These calculated values have been blurred a little, so none is exact

When the F–N complex (F$_\text{O}$–N$_\text{O}$) in α-quartz GeO$_2$ is calculated with approximate HSE06 (remark: F_O–N_O(+1) has rearranged away from the named sites; F_O–N_O(0) has rearranged away from the named sites), the transition level above valence band (+1/0) is 1.2 eV.

We ran approximate HSE06 on a vacancy of N next to interstitial H in wurtzite AlN [P63mc] (remark: the atom fills the vacancy) and found that its transition level above valence band (+2/0) is 3.6 eV.

When a tellurium divacancy (V$_\text{Te}$–V$_\text{Te}$) in zincblende CdTe is calculated with approximate HSE06, the transition level above valence band (+2/0) is 1.02 eV.

When Si on C's site next to interstitial C in 4H-SiC [P63mc] is calculated with approximate HSE06 (remark: Si_C–C_i(+4) has rearranged away from the named sites; Si_C–C_i(+4) may not be converged; Si_C–C_i(+2) has rearranged away from the named sites), the transition level above valence band (+4/+2) is 0.91 eV.

We ran approximate HSE06 on Sc at the Hf position (Sc$_\text{Hf}$) in ordered Hf$_{0.5}$Zr$_{0.5}$O$_2$ [Pc, monoclinic] (atomically ordered alloy) (remark: the host may rearrange around Sc_Hf(+1)) and found that its transition level above valence band (+1/0) is 0.26 eV.

We ran approximate HSE06 on Cl at the O position (Cl$_\text{O}$) in monoclinic O$_2$Zr and found that its transition level above valence band (+1/0) is 5.23 eV.

We ran approximate HSE06 on interstitial H in α-Al2O3 [R-3c] and found that its transition level above valence band (+1/-1) is 5.79 eV.

We ran approximate HSE06 on the H–H complex (H$_\text{i}$–H$_\text{i}$) in B1 MgO and found that its transition level above valence band (0/-2) is 5.75 eV.

We ran approximate HSE06 on the Ca–Sc complex (Ca$_\text{Ga}$–Sc$_\text{Ga}$) in wurtzite GaN and found that its transition level above valence band (0/-1) is -0.1 eV.

We ran approximate HSE06 on the C–Sn complex (C$_\text{O}$–Sn$_\text{In}$) in c-In$_2$O$_3$ and found that its transition level above valence band (+2/0) is 2.31 eV.

When B vacancy in BN [F-43m] is calculated with approximate HSE06, the transition level above valence band (+1/0) is 0.41 eV.

We ran approximate HSE06 on the S–Sn complex (S$_\text{O}$–Sn$_\text{Si}$) in alpha-quartz O$_2$Si and found that its transition level above valence band (+1/0) is 1.23 eV.

We ran approximate HSE06 on the Al vacancy (V$_\text{Al}$) in zincblende AlAs (remark: v_Al(+1) can rearrange into a lower defect; v_Al can rearrange into a lower defect) and found that its transition level above valence band (+1/0) is 0.32 eV.

When the S–Ga complex (S$_\text{O}$–Ga$_\text{i}$) in monoclinic Ga$_2$O$_3$ is calculated with approximate HSE06 (remark: S_O–Ga_i(+3) may not be converged), the transition level above valence band (+3/+1) is 4.3 eV.

When the Be–Si complex (Be$_\text{Ga}$–Si$_\text{As}$) in zincblende AsGa is calculated with approximate HSE06, the transition level above valence band (-1/-2) is 0.53 eV.

When a vacancy of La next to a vacancy of O in hexagonal La2O3 [P-3m1] is calculated with approximate HSE06, the transition level above valence band (-1/-2) is 4.77 eV.

When the Al–vacancy complex (Al$_\text{Hf}$–V$_\text{O}$) in HfO$_2$ [Pca2$_1$, orthorhombic] is calculated with approximate HSE06, the transition level above valence band (+1/0) is 4.19 eV.

We ran approximate HSE06 on the La–vacancy complex (La$_\text{Ca}$–V$_\text{Ca}$) in fluorite CaF$_2$ (remark: the host may rearrange around La_Ca–v_Ca(+1)) and found that its transition level above valence band (+1/0) is 1.66 eV.

When the Si–vacancy complex (Si$_\text{In}$–V$_\text{In}$) in zincblende InP [F-43m, cubic] is calculated with approximate HSE06 (remark: Si_In–v_In(+1) can rearrange into a lower defect; the host may rearrange around Si_In–v_In(+1); Si_In–v_In can rearrange into a lower defect), the transition level above valence band (+1/0) is 0.15 eV.

When the N–vacancy complex (N$_\text{O}$–V$_\text{O}$) in cubic O$_3$Sc$_2$ is calculated with approximate HSE06, the transition level above valence band (+4/+2) is 1.65 eV.

When Hf on Si's site next to P on Si's site in beta-Si3N4 [P63/m] is calculated with approximate HSE06, the transition level above valence band (+1/-1) is 4.39 eV.

When the S–S complex (S$_\text{C}$–S$_\text{C}$) in C [Fd-3m, cubic] is calculated with approximate HSE06, the transition level above valence band (+2/+1) is 2.6 eV.

When the F–Mg complex (F$_\text{O}$–Mg$_\text{Ti}$) in antiferrodistortive O$_3$SrTi is calculated with approximate HSE06 (remark: sensitive to the host's soft mode; the perfect host can distort, which the reference lacks; the host may rearrange around F_O–Mg_Ti(+1)), the transition level above valence band (+1/-1) is 0.71 eV.